Provenance: each value below was estimated by a machine-learned model emulating the named method, and none was calculated or measured. Some random noise has been added.

If ML-DFT-HSE06 is used for the Te2In2V cluster in diamond cubic Si (Fd-3m), the resulting total binding energy (neutral cluster relative to all its separate neutral parts, positive if bound) is 8.50 eV.
The short answer is that the ML-DFT-HSE06 complex binding energy (isolated defects minus complex) for neutral pair from neutral constituents for a complex of substitutional Sr and substitutional Al in Ge is 0.8 eV.
Applied to a complex of a vacant Si site and a vanadium substitutional on Si in zinc-blende Si₀.₅Ge₀.₅ (F4̄3m, chemically ordered alloy), ML-DFT-HSE06 gives the binding energy (neutral pair from neutral constituents, > 0 is attractive) as 2.7 eV.
Based on ML-DFT-HSE06, the trapping energy (energy released when the neutral cluster binds one more neutral interstitial) for one cobalt atom in an interstitial position trapped by the dopant-decorated vacancy SnV in Si-I is estimated at 2.9 eV.
For the (Bi_Ge + H_Ge) complex in Ge, ML-DFT-HSE06 gives the binding energy of the complex (neutral pair from neutral constituents, isolated defects minus complex) as about 1.4 eV.
This section concerns Mg on Si's site next to Se on Si's site in diamond cubic Si (Fd-3m), whose pair binding energy (neutral defects, isolated defects minus complex) in ML-DFT-HSE06 is 3.0 eV.
Note that the ML-DFT-HSE06 pair binding energy (positive if bound) for neutral defects for a substitutional Ru impurity at the Si site complexed with a substitutional Y impurity at the Ge site (Ru(Si)–Y(Ge)) in zincblende SiGe (F-43m, ordered alloy) is about 2.10 eV.
The ML-DFT-HSE06 number for the binding energy of the added interstitial of the vacancy-centred Sb4V cluster in germanium after capturing one lithium atom in an interstitial position (remark: all defects neutral) is 1.4 eV.
The ML-DFT-HSE06 value of the trap binding energy (last interstitial only, all species neutral, positive if trapped) for the vacancy-centred Ge3V cluster in diamond cubic silicon (Fd-3m, no. 227) after capturing the hydrogen interstitial is 2.8 eV.
ML-DFT-HSE06 | substitutional Ag paired with vanadium in an interstitial position in silicon (Si) | binding energy of the complex for neutral defects (> 0 is attractive) | 2.00 eV
In this work, the pair binding energy for neutral pair from neutral constituents (positive means attraction) for Ba on Si's site next to interstitial Na in zinc-blende SiGe (F-43m, an ordered alloy) at the ML-DFT-HSE06 level is about 1.9 eV.
In the ML-DFT-HSE06 description of Sb on Si's site next to interstitial Nb in zinc-blende SiGe (F-43m, an ordered alloy), the binding energy (positive if they attract) (between neutral defects) is 0.5 eV.
Estimated stepwise interstitial binding energy for an interstitial silver atom held at a single In2V defect in Ge (remark: all defects neutral) (ML-DFT-HSE06): 2.8 eV.
Applied to a vacancy decorated with one C and two Sn on adjacent substitutional sites in Si (silicon) (remark: all defects neutral), ML-DFT-HSE06 gives the total binding energy as 2.31 eV.
